These calculated values have been blurred a little, so none is exact

zircon-type HfSiO4, single F atom replacing O and an empty Si lattice site side by side by approximate HSE06 (remark: F_O–v_Si(+1) can rearrange into a lower defect; the host may rearrange around F_O–v_Si(+1); F_O–v_Si can rearrange into a lower defect; v_Si(0) can rearrange into a lower defect; v_Si can rearrange into a lower defect) -> pair binding energy (F_O(+1) + v_Si(0) → F_O–v_Si(+1)) 1.55 eV